| formula | functional | remark | barrier height ΦBn [eV] |
|---|---|---|---|
| Ir(111) (Fm-3m)/K2PtS2(011) (Immm) contact | ML-r2SCAN+rVV10 with HSE06 band edges | this method failed a lab check | 1.0 |
| TiH2(101) (I4/mmm)/TeO3(0001) (R-3c) contact | ML-r2SCAN+rVV10 with HSE06 band edges | this method failed a lab check | -0.2 |
| TiW(100) (Fd-3m) [bcc (100)]/RbErO2(0001) (R-3m) contact | ML-r2SCAN+rVV10 with HSE06 band edges | this method failed a lab check; 4f levels left out | 4.3 |
| WSi2(110) (I4/mmm)/HfSe3(001) (P21/m) contact | ML-r2SCAN+rVV10 with HSE06 band edges | this method failed a lab check | 0.2 |
| Ta2N(10-10) (P-31m)/MgO(100) (Fm-3m) contact | ML-r2SCAN+rVV10 with HSE06 band edges | this method failed a lab check | 2.3 |
| P6222 TaGe2(10-10) on F-43m CdSe(110) | ML-r2SCAN+rVV10 with HSE06 band edges | this method failed a lab check | -0.1 |
| Nb4N5(001) (I4/m)/NiBr2(0001) (R-3m) contact | ML-r2SCAN+rVV10 with HSE06 band edges | this method failed a lab check | 0.9 |
| V3Sn(100) (Pm-3n)/CaSnF6(01-12) (R-3) contact | ML-r2SCAN+rVV10 with HSE06 band edges | this method failed a lab check | 0.9 |
| Zr9S2(110) (I41/amd)/Cs2O(0001) (R-3m) contact | ML-r2SCAN+rVV10 with HSE06 band edges | this method failed a lab check | 1.4 |
| LaRh2(100) (Fd-3m)/ZrSe3(001) (P21/m) contact | ML-r2SCAN+rVV10 with HSE06 band edges | this method failed a lab check | 0.1 |
| V3S(110) (I-42m)/Ba3MgNb2O9(01-11) (P-3m1) contact | ML-r2SCAN+rVV10 with HSE06 band edges | this method failed a lab check | 0.4 |
| Zr3Ge(110) (P42/n)/MgO(100) (Fm-3m) contact | ML-r2SCAN+rVV10 with HSE06 band edges | this method failed a lab check | 2.1 |